A fitted model's guesses:

We ran ML-HSE06 with spin–orbit coupling on AlAs1−xSbx (x = 0.125)/AlAs1−xSbx (x = 0.1875), coherently strained to (001)-oriented GaAs (remark: this method failed a lab check) and found that its conduction-band offset (AlAs0.8125Sb0.1875 minus AlAs0.875Sb0.125) is 0.0 eV.
We ran ML-r²SCAN+rVV10 on SiN glass (atomic ratio Si:N = 79:21, density 2.260 g/cm³) (remark: a learned potential made the glass) and found that its energy of formation from the elements is -0.1 eV per atom.
We ran ML-r²SCAN+rVV10 on Sc3Sb2 (space group I-42d) and found that its estimated VBM–CBM gap is 0.0 eV.
We ran ML-r2SCAN on Co4CuNiRu2O12 (space group P2_1/c) and found that its estimated VBM–CBM gap is 0.0 eV.
We ran ML-r²SCAN+rVV10 on DyMg5Bi4 (space group P4122) and found that its shear modulus is 18 GPa.
We ran ML-r2SCAN on the (021) facet of NiS3O6 (space group Cmmm) and found that its ionisation energy is 6.4 eV.
When YPtSb(110)/NaHoS2(10-14), fit 2 is calculated with ML-r²SCAN+rVV10 (remark: this method failed a lab check), the W_sep is 0.8 J/m^2.
When ZnS1−xTex (x = 0.5625)/In0.875Al0.125As0.625P0.375, coherently strained to (110)-oriented GaSb is calculated with ML-HSE06 with spin–orbit coupling (remark: this method failed a lab check), the valence-band offset (ZnS0.4375Te0.5625 minus In0.875Al0.125As0.625P0.375) is -0.1 eV.